Machine-learning estimates, not calculations

Pt(111)/CaZrO3(001) (orthorhombic perovskite type)
functional: surrogate r2SCAN+rVV10
remark: this method failed a lab check: a work of adhesion's change between two substrates
interfacial work of separation: 1.41 J/m^2

film of Ni3Se2(10-11) on AgCl(100)
functional: surrogate r2SCAN+rVV10
remark: this method failed a lab check: work of separation
interfacial work of separation: 0.69 J/m^2

Pt(001)/MoSi-ended Mo3Si(001) (A15 type)
functional: surrogate r2SCAN+rVV10
remark: this method has passed no lab check, and failed one on pairs that react
interfacial work of separation: 4.91 J/m^2

film of Cu(110) on Ag2ZnSnS4(103)
functional: surrogate r2SCAN+rVV10
remark: this method failed a lab check: work of separation
interfacial work of separation: 1.79 J/m^2

film of Ni3Ge(110) on GaAsO4(01-12)
functional: surrogate r2SCAN+rVV10
remark: this method failed a lab check: work of separation
interfacial work of separation: 1.55 J/m^2

Pnma Ni2Si(001) on P63/mmc MoS2(0001)
functional: surrogate r2SCAN+rVV10
remark: this method failed a lab check: work of separation
interfacial work of separation: 0.99 J/m^2

film of NbAs2(10-1) on KCl(100)
functional: surrogate r2SCAN+rVV10
remark: this method failed a lab check: work of separation
interfacial work of separation: 0.26 J/m^2

film of Cu15Si4(100) on Ir(111)
functional: surrogate r2SCAN+rVV10
interfacial work of separation: 4.03 J/m^2